ML-DFT-HSE06 gives a substitutional Se impurity at the Sb site (SeSb) in Y3Au3Sb4 (I-43d, #220) (remark: further charges may be stable) an ε(+/0) − Ev of 0.94 eV.